Estimates, from a fitted model

Columns: ML-estimated Knoop hardness [HV]; ML-estimated Debye temperature [K]; ML-estimated total thermal conductivity [W m⁻¹ K⁻¹]
CrMoNbTa 590 330 67
ScVAu4 290 218 2.60
Sc2Mg2Pd4B 656 286 20.5
AgCeEuS3 200 242 1.12
MnPtSn2Ta2 729 289 5.2
ScRh3B0.81C0.19 1000 399 20.2
AgCaEuSe3 160 202 0.98
CuS3TbY 350 299 1.05
CeCo3P (space group Pm-3m) 732 347 4.36
Ga0.3In1.7Zn11 260 284 53
AlB2Ni2 (space group Cmmm) 1400 598 34.0
Al4Ge2LaSb 370 297 14.7
Ni3GeH6C2 370 436 20.2
Ce0.15Ho0.85 56 168 8.4
AgAuSe4 150 181 1.04
Pb0.96Co0.07Nb1.93Hf0.04Ta0.01O6 480 360 1.43